Machine-learning estimates, not calculations

| compound | theory | remark | W$_{sep}$ [J m-2] |
|---|---|---|---|
| hexagonal PdTe(10-10)/orthorhombic LaRh(010) interface | surrogate r2SCAN+rVV10 | - | 2.13 |
| Pm-3m Ti3AlC(111) on 6H SiC(0001)B | surrogate r2SCAN+rVV10 | this method failed a lab check: work of separation | 5.8 |
| cubic GaN(110)/tetragonal AlGaAs$_2$(100) [zincblende (110)] interface | surrogate r2SCAN+rVV10 | - | 1.69 |
| Pm-3m ScAl3(100) on Cmcm CrB(111) | surrogate r2SCAN+rVV10 | - | 3.33 |
| cubic Ta(100)/orthorhombic Sc$_2$S$_3$(001) interface | surrogate r2SCAN+rVV10 | this method failed a lab check: work of separation | 1.81 |
| tetragonal Ni$_2$B(110)/tetragonal BaSe$_3$(100) interface | surrogate r2SCAN+rVV10 | this method failed a lab check: work of separation | 2.66 |
| trigonal Mg$_4$Ta$_2$O$_9$(0001)/cubic AlSb(111)A interface | surrogate r2SCAN+rVV10 | - | 0.93 |
| tetragonal Nb$_4$N$_5$(100)/hexagonal Re(10-11) interface | surrogate r2SCAN+rVV10 | - | 3.5 |
| tetragonal MnAl(201)/hexagonal Sr(0001) interface | surrogate r2SCAN+rVV10 | - | 1.75 |
| cubic SnF$_3$(110)/monoclinic SrBiO$_3$(010) interface | surrogate r2SCAN+rVV10 | - | 1.76 |
| orthorhombic V$_3$B$_4$(110)/cubic NaI(100) interface | surrogate r2SCAN+rVV10 | this method failed a lab check: work of separation | 0.51 |
| P4132 Mo3Al2C(110) on R3m NiS(02-21) | surrogate r2SCAN+rVV10 | - | 3.08 |
| P63/mmc Os(10-10) on Cmcm Pd3S(111) | surrogate r2SCAN+rVV10 | - | 4.06 |
| Cmcm FeAl6(001) on P42/nmc ZrO2(101) | surrogate r2SCAN+rVV10 | this method failed a lab check: work of separation | 1.43 |
| cubic ZrW$_2$(110)/cubic Cr(111) interface | surrogate r2SCAN+rVV10 | - | 4.71 |
| Pnma PtSi(101) on P63mc CdS(10-10) | surrogate r2SCAN+rVV10 | this method failed a lab check: work of separation | 1.1 |
| cubic FeRh(110)/trigonal BaZnO$_2$(01-12) interface | surrogate r2SCAN+rVV10 | this method failed a lab check: work of separation | 1.68 |
| P6/mmm ScB2(11-20) on C2/c SrAl4O7(100) | surrogate r2SCAN+rVV10 | this method failed a lab check: work of separation | 1.32 |
| cubic HoTe(100)/tetragonal NbIr(101) interface | surrogate r2SCAN+rVV10 | - | 2.28 |
| cubic TiRe(110)/cubic ZrO$_2$(111) interface | surrogate r2SCAN+rVV10 | this method failed a lab check: work of separation | 2.22 |
| cubic Na(110)/rhombohedral RbTmS$_2$(0001) interface | surrogate r2SCAN+rVV10 | this method failed a lab check: work of separation | 0.21 |
| cubic RuAl(110)/cubic LiTl(110) interface | surrogate r2SCAN+rVV10 | - | 2.4 |
| Pm-3m TiIr3(110) on P6/mmm TaB2(10-11) | surrogate r2SCAN+rVV10 | - | 4.34 |
| cubic TmIn$_3$(111)/cubic YH$_2$(111) interface | surrogate r2SCAN+rVV10 | - | 1.59 |